Output of a DFT surrogate for real and hypothetical materials.

With ML-r2SCAN with HSE06 band edges, we obtain for CaMg2 on GaAs(110) (remark: this method failed a lab check) a Schottky barrier height for electrons of 0.4 eV. With ML-r2SCAN+rVV10, we obtain for orthorhombic SnCaTe6 [Amm2] an intraband plasma frequency of 5.3 eV. Calculations on monolayer GeSe on Rh(111) with ML-r2SCAN+rVV10 yield an unrelaxed W_sep of 2.4 J/m2. With ML-DFT (r2SCAN), we obtain for tetragonal Sc2HgPd [P4/mmm] a formation energy of -0.7 eV per atom. Calculations on hexagonal LiNbSe2(0001) surface [P63/mmc] with ML-r2SCAN+rVV10 yield a specific surface energy of 0.7 J/m2. With ML-PBEsol + spin-orbit coupling, we obtain for CaAuAl3 [I4mm] a room-temperature resistivity of 11 μΩ·cm. With ML-r2SCAN+rVV10, we obtain for rhombohedral CdI2 [R-3m] a bulk modulus B of 19 GPa. Calculations on Pm-3n Nb3Pt(100) on Pmmn CuTe(001) with ML-r2SCAN+rVV10 (remark: this method failed a lab check) yield a work of interfacial separation of 2.0 J/m2.